{"compound": "single-layer SnSe/NiSi₂(110) interface", "method": "ML-r²SCAN+rVV10 with HSE06 band edges", "remark": "this method failed a lab check", "n-type SBH [eV]": 0.92}
{"compound": "single-layer MoSSe (S side down)/Ir(110) interface", "method": "ML-r²SCAN+rVV10 with HSE06 band edges", "remark": "this method failed a lab check", "n-type SBH [eV]": 0.74}
{"compound": "single-layer PtSe₂/NiAl(110) interface", "method": "ML-r²SCAN+rVV10 with HSE06 band edges", "remark": "this method failed a lab check", "n-type SBH [eV]": 1.02}
{"compound": "single-layer PbI₂/Zr(0001) interface", "method": "ML-r²SCAN+rVV10 with HSE06 band edges", "remark": "this method failed a lab check", "n-type SBH [eV]": 1.22}
{"compound": "single-layer WS₂/NbC(100) interface", "method": "ML-r²SCAN+rVV10 with HSE06 band edges", "remark": "this method failed a lab check", "n-type SBH [eV]": 0.23}
{"compound": "single-layer ZrS₂/Au(111) interface", "method": "ML-r²SCAN+rVV10 with HSE06 band edges", "remark": "this method failed a lab check", "n-type SBH [eV]": 0.33}
{"compound": "single-layer HfSe₂/TiSe₂ interface", "method": "ML-r²SCAN+rVV10 with HSE06 band edges", "remark": "this method failed a lab check", "n-type SBH [eV]": 0.66}
{"compound": "single-layer MoSSe (Se side down)/Pb(100) interface", "method": "ML-r²SCAN+rVV10 with HSE06 band edges", "remark": "this method failed a lab check", "n-type SBH [eV]": 0.64}
{"compound": "monolayer SnO on Hf(0001)", "method": "ML-r²SCAN+rVV10 with HSE06 band edges", "remark": "this method failed a lab check", "n-type SBH [eV]": 1.60}
{"compound": "single-layer HfSe₂/Ti(10-11) interface", "method": "ML-r²SCAN+rVV10 with HSE06 band edges", "remark": "this method failed a lab check", "n-type SBH [eV]": 0.30}
{"compound": "single-layer GaS/Bi(0001) interface", "method": "ML-r²SCAN+rVV10 with HSE06 band edges", "remark": "this method failed a lab check", "n-type SBH [eV]": 0.48}
{"compound": "single-layer arsenene/Ir(111) interface", "method": "ML-r²SCAN+rVV10 with HSE06 band edges", "remark": "this method failed a lab check", "n-type SBH [eV]": 0.90}
{"compound": "single-layer PdSe₂/W(110) interface", "method": "ML-r²SCAN+rVV10 with HSE06 band edges", "remark": "this method failed a lab check", "n-type SBH [eV]": 1.14}
{"compound": "single-layer SnS/Zn(0001) interface", "method": "ML-r²SCAN+rVV10 with HSE06 band edges", "remark": "this method failed a lab check", "n-type SBH [eV]": 0.89}
{"compound": "single-layer PtS₂/VTe₂ interface", "method": "ML-r²SCAN+rVV10 with HSE06 band edges", "remark": "this method failed a lab check", "n-type SBH [eV]": 0.74}
{"compound": "monolayer MoSi2N4 on Pt(111)", "method": "ML-r²SCAN+rVV10 with HSE06 band edges", "remark": "this method failed a lab check", "n-type SBH [eV]": 1.39}
{"compound": "single-layer BiOBr/In(001) interface", "method": "ML-r²SCAN+rVV10 with HSE06 band edges", "remark": "this method failed a lab check", "n-type SBH [eV]": -0.38}
{"compound": "single-layer MoTe₂/Ag(111) interface", "method": "ML-r²SCAN+rVV10 with HSE06 band edges", "remark": "this method failed a lab check", "n-type SBH [eV]": 0.42}
{"compound": "single-layer BiOI/WSi₂(110) interface", "method": "ML-r²SCAN+rVV10 with HSE06 band edges", "remark": "this method failed a lab check", "n-type SBH [eV]": -0.58}
{"compound": "single-layer antimonene/Pt(110) interface", "method": "ML-r²SCAN+rVV10 with HSE06 band edges", "remark": "this method failed a lab check", "n-type SBH [eV]": 0.96}
{"compound": "single-layer Bi₂Te₃/CuZn(110) interface", "method": "ML-r²SCAN+rVV10 with HSE06 band edges", "remark": "this method failed a lab check", "n-type SBH [eV]": -0.78}
{"compound": "single-layer HfS₂/Mg(10-10) interface", "method": "ML-r²SCAN+rVV10 with HSE06 band edges", "remark": "this method failed a lab check", "n-type SBH [eV]": 0.25}
{"compound": "single-layer phosphorene/Sn(101) interface", "method": "ML-r²SCAN+rVV10 with HSE06 band edges", "remark": "this method failed a lab check", "n-type SBH [eV]": 0.46}
{"compound": "single-layer MoTe₂/CoSi₂(111) interface", "method": "ML-r²SCAN+rVV10 with HSE06 band edges", "remark": "this method failed a lab check", "n-type SBH [eV]": 1.08}